Crystal  Symmetry  System  Functional  Remark  Result
P63/m Si3N4(11-20) on P63/mmc Nb4AlC3(0001)  -  -  ML-r²SCAN+rVV10  this method failed a lab check  work of separation 3.60 J/m²
LiBiGe3Te5  R3m  -  ML-r²SCAN+rVV10  without LO-TO splitting  top optical phonon 247 cm⁻¹
AgAlO2  R-3m  neutral oxygen vacancy defect (Vac(O)), O-rich conditions  ML-r2SCAN  -  defect formation energy 5.05 eV
NaPr(PoO3)2  C2/c  -  ML-r2SCAN  4f levels left out  predicted band gap 3.13 eV
Tl3LuSb4  P-3  -  ML-r²SCAN+rVV10  -  bulk modulus 34.0 GPa
SrPd3Si2  Imma  -  ML-r²SCAN, quasi-harmonic to first order  -  mean linear thermal expansion at 300 K by r2SCAN 12.9 10⁻⁶/K
cubic carbon(100)/ε-GaSe(0001) heterojunction  -  -  ML-r²SCAN+rVV10 with HSE06 band edges  -  valence offset (film less substrate) -0.93 eV
Sc3FeC4 on AlP(001)  -  -  ML-r²SCAN with HSE06 band edges  this method failed a lab check  electron barrier 0.35 eV